Machine-learning estimates, not calculations

surrogate r²SCAN+rVV10 gives P6222 NbSi2(10-11) on Fm-3m Ag(110) an ideal work of separation (W_sep) of 2.1 J/m².

surrogate r²SCAN+rVV10 predicts that Fd-3m CoCr2O4(110) on Pm-3m CsAu(110) has an ideal work of separation (W_sep) of 1.11 J/m².

surrogate r²SCAN+rVV10 gives magnesium stannide (110) [Fm-3m] deposited on rubidium chloride (100) [Fm-3m] an ideal work of separation (W_sep) of 0.34 J/m².

surrogate r²SCAN+rVV10 predicts that ScPt3 (100) [Pm-3m] deposited on barium stannate (100) [Pm-3m] (remark: this method failed a lab check: work of separation) has an ideal work of separation (W_sep) of 2.9 J/m².